Q: What does ML-r²SCAN give for TaCoSi2 (Cmce)?
A: The room-temperature resistivity is 39 μΩ-cm.

Q: What does ML-r²SCAN give for Zr2Nb4Sn (Cmmm)?
A: The plasma energy ħω_p is 3.9 eV.

Q: What does ML-r²SCAN give for BeAlAsSe (R3m)?
A: The electronic contribution to the dielectric constant from r2SCAN is 6.9.

Q: What does ML-r2SCAN with HSE06 band edges give for the interface between Hf3Rh5 and Ge(110) (remark: this method failed a lab check)?
A: The electron injection barrier is 0.6 eV.